These calculated values have been blurred a little, so none is exact

- gallium mononitride, Cd_Ga–Mg_Ga: approximate HSE06 transition level above valence band (0/-1) 0.76 eV